Estimated by a model fitted to DFT

crystal & theory & remark & work of separation W$_{sep}$ [J/m²] \\
\hline
Fd-3m LuRh2(111) on Pm-3m TbHg(111) & surrogate r²SCAN+rVV10 & - & 3.92 \\
TmMg(100) (Pm$\bar{3}$m) deposited on ScAl$_3$(100) (Pm$\bar{3}$m) & surrogate r²SCAN+rVV10 & - & 2.52 \\
PbF$_4$(001) (I4/mmm) deposited on NiO(100) (Fm$\bar{3}$m) & surrogate r²SCAN+rVV10 & - & 1.52 \\
PtSb(10$\bar{1}$0) (P6$_3$/mmc) deposited on Cu$_3$Ge(100) (Pmmn) & surrogate r²SCAN+rVV10 & - & 1.39 \\
AlB$_2$(10$\bar{1}$2) (P6/mmm) deposited on Mg$_3$NF$_3$(100) (Pm$\bar{3}$m) & surrogate r²SCAN+rVV10 & this method failed a lab check: work of separation & 1.56 \\
SrSn(001) (Cmcm) deposited on PtCoO$_2$(0001) (R$\bar{3}$m) & surrogate r²SCAN+rVV10 & - & 3.37 \\
Pm-3m KMgH3(110) on Pnma PrScO3(100) & surrogate r²SCAN+rVV10 & - & 1.93 \\
V$_3$Sb(110) (Pm$\bar{3}$n) deposited on NbAs$_2$(001) (C2/m) & surrogate r²SCAN+rVV10 & - & 4.94 \\